Values estimated by a neural network for possibly hypothetical materials (not simulated directly)

With ML-RPBE, we obtain for the (110) surface of Pt6GaSn in I-42m an adsorption energy of H by RPBE of -0.40 eV.

With ML-r2SCAN+rVV10, we obtain for amorphous Sn52Ga25Zn23 oxide (remark: a learned potential made the glass) a density of 6.16 g/cm³.

With ML-DFT (r2SCAN), we obtain for Zr6Zn7Sb7Rh2 in P-31m a shear modulus of 38.2 GPa.

With ML-r2SCAN, quasi-harmonic to first order, we obtain for Ni6CuV3Ta5 in P-42m a mean linear thermal expansion at 300 K by r2SCAN of 7.7 10⁻⁶/K.

With ML-DFT (r2SCAN), we obtain for Hf6TiAl in P4/mmm a predicted band gap of 0.00 eV.

Calculations on MgGa2GeN4 in Pmn21 with ML-DFT (r2SCAN) (remark: without LO-TO splitting) yield a highest zone-center phonon of 747 cm-1.

With ML-r2SCAN+rVV10, we obtain for a neutral N vacancy in In2LaN3 in Cmc21 (N-rich) a formation energy of 0.98 eV.

Calculations on a-Al2O3 with a V3Lu overlayer with ML-DFT (r2SCAN) (remark: a learned potential made the glass; this method failed a lab check) yield an effective work function of 3.42 eV.

With ML-DFT (r2SCAN), we obtain for Fe8TaW3 in R3m a predicted band gap of 0.00 eV.

With ML-DFT (r2SCAN), we obtain for Mn32N3 in P2/m a formation energy of -0.13 eV/atom.

Calculations on crystalline Ni3BeN4 on amorphous HfO2 with ML-DFT (r2SCAN) (remark: a learned potential made the glass) yield a unrelaxed work of separation of 2.00 J/m².

With ML-DFT (r2SCAN), we obtain for NbYO4 in C2/c an electronic permittivity of 4.52.

Calculations on AlAgGeO4 in R3c with ML-hybrid DFT (HSE06) yield a predicted band gap of 3.89 eV.

Calculations on amorphous Ti61Si27Hf12 oxide with ML-r2SCAN+rVV10 (remark: a learned potential made the glass) yield a Young's modulus of 101 GPa.

Calculations on V2Zr7C9 in P-31m with ML-DFT-PBEsol yield a shear modulus of 177 GPa.

With ML-DFT (r2SCAN), we obtain for a-SiO2 with a FeW overlayer (remark: a learned potential made the glass) a unrelaxed work of separation of 1.81 J/m².